glassy Ge28.9Ti6.3O53.1N11.7 | ML-HSE06 (remark: a learned potential made the glass) | predicted energy gap including band tails 3.51 eV
glassy silicon-arsenic-selenium (38 at.% Si, 10 at.% As and 52 at.% Se) | ML-r2SCAN+D3 (remark: a learned potential made the glass) | predicted band gap excluding tail states 2.08 eV
glassy Si24.6Sc7.1Y4Mg4O41.7N18.7 | ML-HSE06 (remark: a learned potential made the glass) | predicted energy gap including band tails 4.38 eV
glassy (Ge0.88Ti0.12)O2 | ML-HSE06 (remark: a learned potential made the glass) | predicted energy gap including band tails 4.86 eV
glassy Ti-Sr-Si-O (cation ratio Ti:Sr:Si = 41:39:20) | ML-r²SCAN (remark: a learned potential made the glass) | predicted energy gap including band tails 3.44 eV
glassy Si29.6Mg6.9O58.4N5.1 | ML-HSE06 (remark: a learned potential made the glass) | predicted energy gap including band tails 5.00 eV
amorphous As27S57Se16 | ML-r2SCAN+D3 (remark: a learned potential made the glass) | predicted band gap excluding tail states 1.97 eV
glassy silicon-antimony-tellurium-sulfur (10 at.% Si, 6 at.% Sb, 59 at.% Te and 25 at.% S) | ML-r2SCAN+D3 (remark: a learned potential made the glass) | predicted band gap excluding tail states 1.15 eV
glassy germanium-arsenic-antimony-selenium-sulfur (13 at.% Ge, 24 at.% As, 29 at.% Sb, 24 at.% Se and 10 at.% S) | ML-r2SCAN+D3 (remark: a learned potential made the glass) | predicted band gap excluding tail states 1.26 eV
glassy Si-Sc-O (cation ratio Si:Sc = 66:34) | ML-r²SCAN (remark: a learned potential made the glass) | predicted energy gap including band tails 4.32 eV
glassy arsenic-selenium (14 at.% As and 86 at.% Se) | ML-HSE06 (remark: a learned potential made the glass) | predicted band gap excluding tail states 2.17 eV
glassy arsenic-antimony-selenium-sulfur (28 at.% As, 13 at.% Sb, 28 at.% Se and 31 at.% S) | ML-r2SCAN+D3 (remark: a learned potential made the glass) | predicted band gap excluding tail states 1.73 eV
glassy Ge-Al-Y-O (cation ratio Ge:Al:Y = 64:33:3) | ML-HSE06 (remark: a learned potential made the glass) | predicted energy gap including band tails 4.74 eV
glassy Si22.9La13.3Sc4O35.9N23.9 | ML-r²SCAN (remark: a learned potential made the glass) | predicted energy gap including band tails 3.14 eV
glassy Sr/Ti-doped SiO2 (7 cation % Sr and 4 cation % Ti) | ML-HSE06 (remark: a learned potential made the glass) | predicted energy gap including band tails 4.93 eV
glassy Al-Ta-Si-O (cation ratio Al:Ta:Si = 70:17:13) | ML-HSE06 (remark: a learned potential made the glass) | predicted energy gap including band tails 5.13 eV